Machine-learning estimates, not calculations

Task: estimate the ML-predicted r2SCAN+rVV10 result for a W(110) coating on WB(110) (α-MoB type) (remark: this method has passed no lab check, and failed one on pairs that react).
Answer: work of separation 4.96 J/m^2